# Learned estimates of DFT results (not calculations)

Calculations on melt-quenched amorphous Zn0.38In0.31Ga0.31O1.31 with ML-r²SCAN+rVV10 (remark: a learned potential made the glass) yield a modulus of elasticity in tension of 101 GPa.
Calculations on melt-quenched amorphous B15H41Ni36Si8 (ρ = 2.545 g/cm³) with ML-r²SCAN+rVV10 (remark: a learned potential made the glass) yield a modulus of elasticity in tension of 204 GPa.
With ML-r2SCAN, we obtain for melt-quenched amorphous Ba5Mo20N7Zr68 (remark: a learned potential made the glass; the modulus is about 15% above a fully relaxed glass's) a modulus of elasticity in tension of 71 GPa.
With ML-r²SCAN+rVV10, we obtain for amorphous Ge82N18 at 3.221 g/cm³ (remark: a learned potential made the glass) a modulus of elasticity in tension of 176 GPa.
Calculations on amorphous Lu50Zr50 oxide with ML-r²SCAN+rVV10 (remark: a learned potential made the glass) yield a modulus of elasticity in tension of 130 GPa.
With ML-r²SCAN+rVV10, we obtain for melt-quenched amorphous B0.87Al0.13O1.5 (remark: a learned potential made the glass) a modulus of elasticity in tension of 37.3 GPa.
With ML-r2SCAN, we obtain for melt-quenched amorphous Mg15P70Ta15 (remark: a learned potential made the glass; the modulus is about 15% above a fully relaxed glass's) a modulus of elasticity in tension of 78 GPa.
With ML-r²SCAN+rVV10, we obtain for amorphous Cu81Ba8Zr6Ga5 oxide (remark: a learned potential made the glass) a modulus of elasticity in tension of 72 GPa.
Calculations on melt-quenched amorphous Ge43Nb44S13 with ML-r²SCAN+rVV10 (remark: a learned potential made the glass) yield a modulus of elasticity in tension of 118 GPa.
With ML-r²SCAN+rVV10, we obtain for melt-quenched amorphous C0.77H0.23 (ρ = 2.518 g/cm³) (remark: a learned potential made the glass) a modulus of elasticity in tension of 398 GPa.
With ML-r²SCAN+rVV10, we obtain for melt-quenched amorphous GeO2-Ta2O5-TiO2-La2O3 (26.9 mol% TiO2, 17.9 mol% Ta2O5 and 10.3 mol% La2O3, balance GeO2) (remark: a learned potential made the glass) a modulus of elasticity in tension of 80 GPa.
Calculations on amorphous Si56Mg35Zr9 oxide with ML-r²SCAN+rVV10 (remark: a learned potential made the glass) yield a modulus of elasticity in tension of 90 GPa.
Calculations on amorphous Cu43B41Fe13Ta3 with ML-r2SCAN (remark: a learned potential made the glass; the modulus is about 15% above a fully relaxed glass's) yield a modulus of elasticity in tension of 155 GPa.
With ML-r²SCAN+rVV10, we obtain for melt-quenched amorphous Ta2O5-HfO2-SiO2 (36.1 mol% Ta2O5 and 9.5 mol% SiO2, balance HfO2) (remark: a learned potential made the glass) a modulus of elasticity in tension of 106 GPa.
With ML-r²SCAN+rVV10, we obtain for melt-quenched amorphous Al2O3-SnO2-HfO2 (37.9 mol% Al2O3 and 20.7 mol% HfO2, balance SnO2) (remark: a learned potential made the glass) a modulus of elasticity in tension of 152 GPa.
Calculations on amorphous Ga52H23N25 at 1.638 g/cm³ with ML-r²SCAN+rVV10 (remark: a learned potential made the glass) yield a modulus of elasticity in tension of 65 GPa.
Calculations on a-B29Co19W52 with ML-r2SCAN (remark: a learned potential made the glass; the modulus is about 15% above a fully relaxed glass's) yield a modulus of elasticity in tension of 267 GPa.
Calculations on a-B8Mo7Ni85 with ML-r2SCAN (remark: a learned potential made the glass; the modulus is about 15% above a fully relaxed glass's) yield a modulus of elasticity in tension of 131 GPa.
With ML-r²SCAN+rVV10, we obtain for melt-quenched amorphous Hf0.72Al0.22Zr0.06OxNy (N/(N+O) = 0.55) (remark: a learned potential made the glass) a modulus of elasticity in tension of 167 GPa.
Calculations on amorphous Zn71Te29 oxide with ML-r²SCAN+rVV10 (remark: a learned potential made the glass) yield a modulus of elasticity in tension of 66 GPa.
With ML-r2SCAN, we obtain for a-Ni11Si30Ti16Zr43 (remark: a learned potential made the glass; the modulus is about 15% above a fully relaxed glass's) a modulus of elasticity in tension of 129 GPa.
With ML-r²SCAN+rVV10, we obtain for melt-quenched amorphous SiO2-Bi2O3-MgO (21.2 mol% Bi2O3 and 7.3 mol% MgO, balance SiO2) (remark: a learned potential made the glass) a modulus of elasticity in tension of 59 GPa.
With ML-r²SCAN+rVV10, we obtain for amorphous Al42Zr37Si10Na11 oxide (remark: a learned potential made the glass) a modulus of elasticity in tension of 117 GPa.
Calculations on melt-quenched amorphous B2O3-SiO2 (49.3 mol% B2O3, balance SiO2) with ML-r²SCAN+rVV10 (remark: a learned potential made the glass) yield a modulus of elasticity in tension of 33.2 GPa.
Calculations on melt-quenched amorphous Al2O3-MgO-SrO (35.9 mol% MgO and 7.8 mol% SrO, balance Al2O3) with ML-r²SCAN+rVV10 (remark: a learned potential made the glass) yield a modulus of elasticity in tension of 133 GPa.
Calculations on melt-quenched amorphous Nb2O5-La2O3-MgO (37.9 mol% Nb2O5 and 23.4 mol% La2O3, balance MgO) with ML-r²SCAN+rVV10 (remark: a learned potential made the glass) yield a modulus of elasticity in tension of 86 GPa.
Calculations on melt-quenched amorphous Ge0.58Al0.34Zr0.08OxNy (N/(N+O) = 0.62) with ML-r²SCAN+rVV10 (remark: a learned potential made the glass) yield a modulus of elasticity in tension of 146 GPa.
Calculations on melt-quenched amorphous Al2O3-HfO2-B2O3 (28.4 mol% Al2O3 and 20.9 mol% B2O3, balance HfO2) with ML-r²SCAN+rVV10 (remark: a learned potential made the glass) yield a modulus of elasticity in tension of 123 GPa.
Calculations on melt-quenched amorphous HfO2-TiO2-ZrO2-Al2O3 (18.8 mol% TiO2, 17.7 mol% ZrO2 and 4.2 mol% Al2O3, balance HfO2) with ML-r²SCAN+rVV10 (remark: a learned potential made the glass) yield a modulus of elasticity in tension of 144 GPa.
With ML-r2SCAN, we obtain for a-B8Fe60Ni25Ti7 (remark: a learned potential made the glass; the modulus is about 15% above a fully relaxed glass's) a modulus of elasticity in tension of 141 GPa.
With ML-r²SCAN+rVV10, we obtain for melt-quenched amorphous In2O3-SiO2-ZnO (34.5 mol% SiO2 and 27.6 mol% ZnO, balance In2O3) (remark: a learned potential made the glass) a modulus of elasticity in tension of 94 GPa.
Calculations on amorphous Si48Co34Ca18 oxide with ML-r²SCAN+rVV10 (remark: a learned potential made the glass) yield a modulus of elasticity in tension of 69 GPa.